Rough figures, taken from calculations and perturbed at random

approximate HSE06 gives the Lu_Hf-Sn_Hf complex in monoclinic HfO2 a pair binding energy for a Fermi level at mid-gap of -0.15 eV.